# Neural-network predictions for possibly hypothetical materials

Within ML-r2SCAN+rVV10, the V(110)/Si2N2O(010) interface (remark: this method failed a lab check) is found to have a W_sep of 3.4 J m⁻². Within ML-r2SCAN+rVV10, the Ni(111)/zinc blende-structured SiC(110) interface (remark: this method failed a lab check) is found to have a W_sep of 3.7 J m⁻². Within ML-r2SCAN+rVV10, the Ni(111)/Pd2Si(10−11) interface (remark: this method failed a lab check) is found to have a W_sep of 3.2 J m⁻². the Cd(0001)/NbN(110) interface was studied in ML-r2SCAN+rVV10 (remark: this method failed a lab check), where its W_sep equals 1.8 J m⁻².